Surrogate-model predictions

crystal	method	remark	work of separation [J/m^2]
MoSe2 (0001)/Mg3Sb2 (0001) stack	ML-r2SCAN+rVV10	-	0.45
R-3c Ga2O3(01-12) on Pnma Sr2Si(100)	ML-r2SCAN+rVV10	-	1.44
BaSiN2 (010)/InGaSb2 (100) [zincblende (110)] stack	ML-r2SCAN+rVV10	-	0.43
CrB4 (001)/CaSb2O6 (10-11) stack	ML-r2SCAN+rVV10	this method failed a lab check: work of separation	2.31
TbHg (111)/BaSi2O5 (100) stack	ML-r2SCAN+rVV10	this method failed a lab check: work of separation	1.13
NiSi (011)/CaZn2As2 (10-11) stack	ML-r2SCAN+rVV10	this method failed a lab check: work of separation	1.45
ZrRu (100)/AgInS2 (110) stack	ML-r2SCAN+rVV10	this method failed a lab check: work of separation	2.85
SrPd2 (110)/W5Si3 (110) stack	ML-r2SCAN+rVV10	-	3.06
Dy (10-10)/Ac (100) stack	ML-r2SCAN+rVV10	-	1.53
LuIr2 (111)/Ru (10-10) stack	ML-r2SCAN+rVV10	-	4.67
Ta (100)/InGaAs2 (001) [zincblende (100)] stack	ML-r2SCAN+rVV10	this method failed a lab check: work of separation	3.09
As (0001)/RuO2 (100) stack	ML-r2SCAN+rVV10	-	0.7
MgF2 (110)/Ge (111) stack	ML-r2SCAN+rVV10	-	0.52
SrRuO3 (010)/TiAl3 (001) stack	ML-r2SCAN+rVV10	-	4.83
Be (0001) coating on LiYF4 (101)	ML-r2SCAN+rVV10	this method failed a lab check: a work of adhesion's change between two substrates	0.49
Pmmn TaNi3(010) on Pm-3m LaMg(110)	ML-r2SCAN+rVV10	-	3.6
RuB2 (001)/MoGe2 (001) stack	ML-r2SCAN+rVV10	-	3.96
Ce (111) coating on VB (101)	ML-r2SCAN+rVV10	this method has passed no lab check, and failed one on pairs that react	3.43
Cd (0001) coating on VB (101)	ML-r2SCAN+rVV10	this method has passed no lab check, and failed one on pairs that react	1.94
P21 HfZrO4(001) [ferroelectric hafnia (100)] on P63mc ZnO(10-10)	ML-r2SCAN+rVV10	-	1.81
MoO3 (100)/InN (10-10) stack	ML-r2SCAN+rVV10	-	0.59
K2PdCl4 (001)/BaNiF6 (10-10) stack	ML-r2SCAN+rVV10	-	0.6
Pm-3m Ti3InN(100) on I4/mmm ZrAl3(001)	ML-r2SCAN+rVV10	-	3.97
NiSb (0001)/fcc Co (100) stack	ML-r2SCAN+rVV10	-	3.5